crystal  symmetry  case  theory  remark  result
a-Al<sub>30.9</sub>Ba<sub>11.4</sub>O<sub>57.7</sub>  -  -  ML-r²SCAN+rVV10  a learned potential made the glass  elastic modulus (E) 81 GPa
F dissolved in Ni at 450 K  -  -  ML-r2SCAN  -  grain-boundary segregation free energy ΔG<sub>seg</sub> -1.48 eV
MnBi2O4  P42/mbc  at 300 K  ML-r²SCAN+U  -  κ<sub>lat</sub> without phonon-isotope scattering 2.32 W/(m K)
BeTaO<sub>3</sub>  P-1, no. 2  -  ML-r²SCAN+U  -  valence-band hole effective mass 2.10 m_0